compound  functional  VBO (film − the substrate) [eV]
Fm-3m ScN(100) on Ibam SiSe2(100)  ML-r²SCAN+rVV10 with HSE06 band edges  2.14